In4AsP3 (P-43m), interstitial P by ML-HSE06 hybrid DFT (remark: further charges may be stable) => charge-state transition level (0/-) referenced to the VBM 1.12 eV